# Values estimated by a neural network for possibly hypothetical materials (not simulated directly)

NiHf(010) surface [Cmcm]
functional: ML-r²SCAN
workfunction: 3.8 eV

B1 CdO(100)/cubic GaP(110)
functional: ML-r²SCAN+rVV10 with HSE06 band edges
barrier height for holes going from the film to the substrate: -1.2 eV